Estimated by a model fitted to DFT

Calculations on orthorhombic HfTe5(010) on a trigonal Ti2O(0001) substrate with ML-estimated r2SCAN+rVV10 yield a work of separation per unit area of 2.05 J m⁻².
With ML-estimated r2SCAN+rVV10, we obtain for cubic Co2MnSi(211) on a trigonal Ta2C(10-10) substrate a work of separation per unit area of 4.66 J m⁻².